In place of calculations or measurements, all entries below give a machine-learned model's estimate of what the named method would yield. Some random noise has been added.

For the interfacial segregation energy of nitrogen occupying one Si site at the plane of contact between MoN and Si(100) (remark: an idealized interface), surrogate r2SCAN meta-GGA yields -2.0 eV.
In the surrogate r2SCAN meta-GGA description of an interstitial molybdenum atom at the interface of Be (hcp) on Ge(111) (remark: an idealized interface), the interfacial segregation energy (energy at the preferred interface site, taking the semiconductor interior as zero) is -1.0 eV.
The table lists the surrogate r2SCAN meta-GGA interfacial segregation energy for an interstitial vanadium atom where Pd2Si meets Ge(111) (remark: an idealized interface) as -2.6 eV.
Surrogate r2SCAN meta-GGA | the Bi/Ge(100) interface with indium occupying one Ge site (remark: an idealized interface) | bulk-to-interface transfer energy (dopant energy at the best interface site minus that in the semiconductor) | -0.9 eV
Surrogate r2SCAN meta-GGA segregation energy (dopant energy at the best interface site minus that inside the semiconductor) for an interstitial boron atom at the plane of contact between Ta and Si(100) (remark: an idealized interface): about -3.8 eV.
In the surrogate r2SCAN meta-GGA description of an interstitial boron atom at the interface of Si(110) with an overlayer of Mg (remark: an idealized interface), the interfacial dopant segregation energy is -2.6 eV.
Density functional theory with surrogate r2SCAN meta-GGA puts the best-site segregation energy for an interface between CoSi2 (fluorite type) and Si(110) containing antimony occupying one Si site (remark: an idealized interface) at -1.28 eV.
System: gallium at a site normally held by Si sitting between the Zn film and the Si(111) surface (remark: an idealized interface); functional: surrogate r2SCAN meta-GGA; segregation energy (best interface site versus semiconductor bulk, negative values favour pile-up): -0.42 eV.
Going by surrogate r2SCAN meta-GGA, the energy of segregation (dopant at the optimal interface site minus dopant in the semiconductor) for the chromium interstitial at the interface of HfRh on Si(111) (remark: an idealized interface) should be -2.22 eV.
Result for the platinum interstitial at the interface between amorphous PrYO3 and Ge(100) (remark: an idealized interface; a learned potential made the glass), surrogate r2SCAN meta-GGA level, bulk-to-interface transfer energy (dopant energy at the best interface site minus that in the semiconductor): -1.58 eV.
Within the surrogate r2SCAN meta-GGA approximation, the dopant segregation energy for an interstitial fluorine atom at the interface between YCu5 and Si(100) (remark: an idealized interface) takes the value about -1.9 eV.
The table lists the surrogate r2SCAN meta-GGA segregation energy (energy change on moving the dopant from inside the semiconductor to its most stable interface site) for the Au/Si(110) heterointerface hosting the Sn_Si substitutional defect (remark: an idealized interface) as -0.37 eV.
Density functional theory with surrogate r2SCAN meta-GGA puts the dopant segregation energy (positive if the dopant prefers the semiconductor interior to every interface site) for substitutional nitrogen on the Si site located at the Si(111)/Y boundary (remark: an idealized interface) at -1.7 eV.
The surrogate r2SCAN meta-GGA value of the segregation energy (best interface site versus semiconductor bulk, negative values favour pile-up) for the titanium interstitial at the ErPt3 (relaxed from COD 1524324)/SiGe(100) interface (remark: an idealized interface) is -2.2 eV.
For substitutional indium at an interface site in the LaGe/Si(110) stack (remark: an idealized interface), surrogate r2SCAN meta-GGA gives the best-site segregation energy as about -1.5 eV.
